trigonal MgBe2N2(0001)/cubic BeS(110) stack by ML-r2SCAN+rVV10 with HSE06 band edges => valence band offset E_v(MgBe2N2) − E_v(BeS) 1.41 eV
trigonal CaCd2Sb2(10-11)/cubic CaSe(100) stack by ML-r2SCAN+rVV10 with HSE06 band edges => valence band offset E_v(CaCd2Sb2) − E_v(CaSe) 1.79 eV
chalcopyrite CuAlTe2(110)/tetragonal Ba2SnO4(001) stack by ML-r2SCAN+rVV10 with HSE06 band edges => valence band offset E_v(CuAlTe2) − E_v(Ba2SnO4) 2.18 eV
cubic PbS(100)/orthorhombic AgCu2PS4(010) stack by ML-r2SCAN+rVV10 with HSE06 band edges => valence band offset E_v(PbS) − E_v(AgCu2PS4) 1.10 eV
rhombohedral CsGeI3(11-20)/cubic ScN(100) stack by ML-r2SCAN+rVV10 with HSE06 band edges => valence band offset E_v(CsGeI3) − E_v(ScN) -0.70 eV
Pnma SnSe(100) on Pbcn BiVO4(010) by ML-r2SCAN+rVV10 with HSE06 band edges => valence band offset E_v(SnSe) − E_v(BiVO4) 2.99 eV
TiSi2-type RuAl2(001)/hexagonal InGaO3(10-12) stack by ML-r2SCAN+rVV10 with HSE06 band edges => valence band offset E_v(RuAl2) − E_v(InGaO3) 3.74 eV
P42/mnm RuIn3(100) on P21/c TaON(100) by ML-r2SCAN+rVV10 with HSE06 band edges => valence band offset E_v(RuIn3) − E_v(TaON) 2.62 eV
cubic CsH(111)/orthorhombic Ba2ZnSb2(011) stack, lattice match 2 by ML-r2SCAN+rVV10 with HSE06 band edges => valence band offset E_v(CsH) − E_v(Ba2ZnSb2) -1.68 eV
orthorhombic GeS(100)/trigonal CaZn2As2(0001) stack by ML-r2SCAN+rVV10 with HSE06 band edges => valence band offset E_v(GeS) − E_v(CaZn2As2) -0.90 eV
rhombohedral KBrO3(11-20)/rhombohedral MgAl2Se4(0001) stack by ML-r2SCAN+rVV10 with HSE06 band edges => valence band offset E_v(KBrO3) − E_v(MgAl2Se4) -1.95 eV
orthorhombic Ag3PSe4(110)/cubic SnF3(100) stack, lattice match 2 by ML-r2SCAN+rVV10 with HSE06 band edges => valence band offset E_v(Ag3PSe4) − E_v(SnF3) 2.15 eV
tetragonal MgF2(110)/chalcopyrite MgGeP2(110) stack by ML-r2SCAN+rVV10 with HSE06 band edges => valence band offset E_v(MgF2) − E_v(MgGeP2) -5.86 eV
orthorhombic K2Se3(010)/trigonal La2O3(0001) stack by ML-r2SCAN+rVV10 with HSE06 band edges => valence band offset E_v(K2Se3) − E_v(La2O3) 1.30 eV
rhombohedral CdCl2(0001)/tetragonal SrS2(100) stack, lattice match 2 by ML-r2SCAN+rVV10 with HSE06 band edges => valence band offset E_v(CdCl2) − E_v(SrS2) -4.20 eV
Fm-3m GeTe(111) on Pnnm CaCl2(010) by ML-r2SCAN+rVV10 with HSE06 band edges => valence band offset E_v(GeTe) − E_v(CaCl2) 3.95 eV
orthorhombic Rh2O3(100)/tetragonal LaOF(001) stack by ML-r2SCAN+rVV10 with HSE06 band edges => valence band offset E_v(Rh2O3) − E_v(LaOF) 1.10 eV
monoclinic Pb2O3(100)/pyrochlore La2Zr2O7(110) stack by ML-r2SCAN+rVV10 with HSE06 band edges => valence band offset E_v(Pb2O3) − E_v(La2Zr2O7) 0.80 eV
monoclinic Y2GeO5(20-1)/enargite Cu3AsS4(110) stack by ML-r2SCAN+rVV10 with HSE06 band edges => valence band offset E_v(Y2GeO5) − E_v(Cu3AsS4) -2.55 eV
F-43m ZnTe(100) on Fddd RuGa2(010) by ML-r2SCAN+rVV10 with HSE06 band edges => valence band offset E_v(ZnTe) − E_v(RuGa2) -0.92 eV
orthorhombic CaSO4(100)/fluorite CaF2(110) stack by ML-r2SCAN+rVV10 with HSE06 band edges => valence band offset E_v(CaSO4) − E_v(CaF2) 1.51 eV
fluorite CaF2(111)/β-Zr2N2S(0001) stack by ML-r2SCAN+rVV10 with HSE06 band edges => valence band offset E_v(CaF2) − E_v(Zr2N2S) -4.81 eV
cubic CaS(100)/L-Mg2NF(001) stack, lattice match 2 by ML-r2SCAN+rVV10 with HSE06 band edges => valence band offset E_v(CaS) − E_v(Mg2NF) -0.43 eV
hexagonal BaAgSb(0001)/tetragonal ThOS(001) stack by ML-r2SCAN+rVV10 with HSE06 band edges => valence band offset E_v(BaAgSb) − E_v(ThOS) 2.48 eV
monoclinic Zn3Mo2O9(101)/rhombohedral ZrCl2(0001) stack by ML-r2SCAN+rVV10 with HSE06 band edges => valence band offset E_v(Zn3Mo2O9) − E_v(ZrCl2) -2.97 eV
cubic SrTiO3(100)/layered LiNbO2(0001) stack by ML-r2SCAN+rVV10 with HSE06 band edges => valence band offset E_v(SrTiO3) − E_v(LiNbO2) -3.08 eV
half-Heusler YPtSb(110)/cubic BP(110) stack by ML-r2SCAN+rVV10 with HSE06 band edges => valence band offset E_v(YPtSb) − E_v(BP) 0.91 eV
trigonal ZrS2(0001)/cubic GaP(110) stack by ML-r2SCAN+rVV10 with HSE06 band edges => valence band offset E_v(ZrS2) − E_v(GaP) -0.92 eV
R-3 Ba2BiSbO6(10-11) on Pnnm B4Se3(100) by ML-r2SCAN+rVV10 with HSE06 band edges => valence band offset E_v(Ba2BiSbO6) − E_v(B4Se3) 0.76 eV
orthorhombic MoO3(100)/cubic RbAu(110) stack by ML-r2SCAN+rVV10 with HSE06 band edges => valence band offset E_v(MoO3) − E_v(RbAu) -3.31 eV
fluorite CaF2(110)/monoclinic SrNb2O6(010) stack by ML-r2SCAN+rVV10 with HSE06 band edges => valence band offset E_v(CaF2) − E_v(SrNb2O6) -2.26 eV
tetragonal MgF2(100)/α-Ge3N4(10-10) stack by ML-r2SCAN+rVV10 with HSE06 band edges => valence band offset E_v(MgF2) − E_v(Ge3N4) -4.41 eV